Surrogate-model predictions

{"formula": "trigonal SrMg2Sb2(0001) grown on rhombohedral KNO3(11-20)", "xc": "ML-estimated r²SCAN+rVV10", "work of separation [J/m²]": 0.57}
{"formula": "cubic LiZnN(100) grown on cubic C(100)", "xc": "ML-estimated r²SCAN+rVV10", "work of separation [J/m²]": 1.38}
{"formula": "orthorhombic Ti3B4(001) grown on cubic Pt(110)", "xc": "ML-estimated r²SCAN+rVV10", "work of separation [J/m²]": 5.72}
{"formula": "tetragonal CuAu(101) grown on trigonal Ag2F(10-10)", "xc": "ML-estimated r²SCAN+rVV10", "work of separation [J/m²]": 1.57}
{"formula": "rhombohedral RbLaSe2(0001) grown on cubic ZnTe(111)B", "xc": "ML-estimated r²SCAN+rVV10", "work of separation [J/m²]": 0.47}
{"formula": "cubic FeRh(110) grown on cubic Cs(110)", "xc": "ML-estimated r²SCAN+rVV10", "work of separation [J/m²]": 0.95}
{"formula": "hexagonal Ru(10-11) grown on tetragonal GeO2(100)", "xc": "ML-estimated r²SCAN+rVV10", "remark": "this method failed a lab check: work of separation", "work of separation [J/m²]": 1.49}
{"formula": "Cd(0001) bonded to BaO-terminated BaZrO3(001) (cubic perovskite type)", "xc": "ML-estimated r²SCAN+rVV10", "remark": "this method failed a lab check: a work of adhesion's change between two substrates", "work of separation [J/m²]": 0.63}
{"formula": "orthorhombic TaB(010) grown on rhombohedral TiNb3O6(10-11)", "xc": "ML-estimated r²SCAN+rVV10", "remark": "this method failed a lab check: work of separation", "work of separation [J/m²]": 2.38}
{"formula": "Pmna PdP2O6(010) on I4/mmm Ba2ZrO4(001)", "xc": "ML-estimated r²SCAN+rVV10", "work of separation [J/m²]": 0.69}
{"formula": "P63/mmc NbSe2(0001) on P4/mbm YB4(100)", "xc": "ML-estimated r²SCAN+rVV10", "work of separation [J/m²]": 1.51}
{"formula": "hexagonal Nb2AlC(0001) grown on tetragonal NbAs(101)", "xc": "ML-estimated r²SCAN+rVV10", "work of separation [J/m²]": 4.16}
{"formula": "tetragonal Hf3Ge(110) grown on cubic Cu3Au(110)", "xc": "ML-estimated r²SCAN+rVV10", "work of separation [J/m²]": 4.08}
{"formula": "Ag(001) bonded to Si3N4(10−10) (α-silicon nitride structure)", "xc": "ML-estimated r²SCAN+rVV10", "remark": "this method failed its lab check", "work of separation [J/m²]": 1.27}
{"formula": "P-3m1 Sb2Te(0001) on Ibam SiS2(100)", "xc": "ML-estimated r²SCAN+rVV10", "remark": "this method failed a lab check: work of separation", "work of separation [J/m²]": 0.17}
{"formula": "Fm-3m SrTe(100) on I222 Ag2BaSnSe4(001)", "xc": "ML-estimated r²SCAN+rVV10", "work of separation [J/m²]": 0.35}
{"formula": "hexagonal K3Sb(0001) grown on hexagonal BaAl2O4(0001)", "xc": "ML-estimated r²SCAN+rVV10", "work of separation [J/m²]": 0.91}
{"formula": "tetragonal Zr9S2(001) grown on tetragonal BaHCl(001)", "xc": "ML-estimated r²SCAN+rVV10", "remark": "this method failed a lab check: work of separation", "work of separation [J/m²]": 0.65}
{"formula": "Ca(111) bonded to MoSi2(101) (molybdenum disilicide type)", "xc": "ML-estimated r²SCAN+rVV10", "remark": "this method has passed no lab check, and failed one on pairs that react", "work of separation [J/m²]": 2.35}
{"formula": "Pm-3m TiIr3(111) on P63/mmc Os(10-11)", "xc": "ML-estimated r²SCAN+rVV10", "work of separation [J/m²]": 6.33}
{"formula": "Pnma PdSi(011) on Cmc21 Mg2PN3(100)", "xc": "ML-estimated r²SCAN+rVV10", "remark": "this method failed a lab check: work of separation", "work of separation [J/m²]": 1.64}
{"formula": "cubic TbHg(100) grown on cubic NaF(100)", "xc": "ML-estimated r²SCAN+rVV10", "remark": "this method failed a lab check: work of separation", "work of separation [J/m²]": 0.49}
{"formula": "Pnma Ru2Si(100) on P-4m2 AlInP2(100) [zincblende (110)]", "xc": "ML-estimated r²SCAN+rVV10", "remark": "this method failed a lab check: work of separation", "work of separation [J/m²]": 3.26}
{"formula": "tetragonal CoGa3(100) grown on rhombohedral Ti8C5(01-12)", "xc": "ML-estimated r²SCAN+rVV10", "work of separation [J/m²]": 3.16}
{"formula": "Al(001) bonded to MoO2(−101) (tugarinovite type)", "xc": "ML-estimated r²SCAN+rVV10", "remark": "this method has passed no lab check, and failed one on pairs that react", "work of separation [J/m²]": 2.77}
{"formula": "orthorhombic Ti3B4(001) grown on cubic ZnS(110)", "xc": "ML-estimated r²SCAN+rVV10", "remark": "this method failed a lab check: work of separation", "work of separation [J/m²]": 1.71}
{"formula": "rhombohedral GaF3(0001) grown on rhombohedral NiBr2(0001)", "xc": "ML-estimated r²SCAN+rVV10", "work of separation [J/m²]": 0.19}
{"formula": "monoclinic TaSe3(10-2) grown on cubic LiI(110)", "xc": "ML-estimated r²SCAN+rVV10", "remark": "this method failed a lab check: work of separation", "work of separation [J/m²]": 0.22}
{"formula": "cubic TaIr3(100) grown on cubic ErMg(100)", "xc": "ML-estimated r²SCAN+rVV10", "work of separation [J/m²]": 4.73}
{"formula": "Fm-3m HfN(100) on Pm-3m YPt3(100)", "xc": "ML-estimated r²SCAN+rVV10", "work of separation [J/m²]": 3.81}
{"formula": "La(111) bonded to C(001) (diamond structure)", "xc": "ML-estimated r²SCAN+rVV10", "remark": "this method failed its lab check", "work of separation [J/m²]": 3.16}
{"formula": "Pbam Ru5Si3(100) on C2/m As2Te3(100)", "xc": "ML-estimated r²SCAN+rVV10", "remark": "this method failed a lab check: work of separation", "work of separation [J/m²]": 2.82}